Estimates for ideal, clean interfaces

Pnma NiGe(011) on Cmc21 Rb2Se3(110) / ML-predicted r2SCAN+rVV10 (remark: this method failed a lab check: work of separation) / W_sep: 0.58 J m⁻²
bcc V(100)/cubic AlAs(110) stack / ML-predicted r2SCAN+rVV10 (remark: this method failed a lab check: work of separation) / W_sep: 2.76 J m⁻²
tetragonal BaNb7O9(001)/cubic TiN(100) stack / ML-predicted r2SCAN+rVV10 / W_sep: 2.4 J m⁻²
hexagonal Dy(10-10)/bcc V(100) stack / ML-predicted r2SCAN+rVV10 / W_sep: 2.94 J m⁻²